Estimates from a network trained on simulations for real and hypothetical materials (not calculations)

According to ML-r2SCAN, Mg on AlAs(001) has an interface energy per unit area of 0.1 J/m².